ML estimates for real and hypothetical materials (not simulated directly).

When the (001) surface of nickel(III) phosphate (NiPO₄) (Pnma) is calculated with an ML model of the study of adsorption in HSE06+D4 (starting from r2SCAN's structures), the adsorption energy of hydrogen from HSE06 with the D4 dispersion correction is -2.27 eV.
When Hf4Al2Co3AgO15 (Pc) is calculated with ML-r2SCAN meta-GGA (remark: without LO-TO splitting), the top zone-centre optical mode is 779 cm^-1.
When Mg₂AgGaSe₄ (magnesium silver gallium selenide) (I4̄2m) is calculated with ML-r2SCAN+rVV10, the predicted band gap Eg is 1.96 eV.
When amorphous Si₇₁B₁₉H₁₀ (ρ = 2.285 g/cm³) is calculated with ML-r2SCAN+rVV10 (remark: a learned potential made the glass), the E_form is 0.28 eV/atom.
When the NbC (100)/ZrS₂ monolayer junction is calculated with ML-r2SCAN+rVV10, the work of separation without relaxation is 1.06 J/m^2.
When Ac₈Eu₂Si₂Tc₆S₂₇ (C2) is calculated with ML-r2SCAN meta-GGA, the predicted band gap Eg is 0.15 eV.
We ran ML-r2SCAN+U on VOsO₄ (vanadium osmium oxide) (I4₁md) (remark: without LO-TO splitting) and found that its top zone-centre optical mode is 779 cm^-1.
We ran ML-r2SCAN and r2SCAN+rVV10 on KLiTe (potassium lithium telluride) (Pnma) and found that its electronic part of the relative permittivity (εel) is 4.25.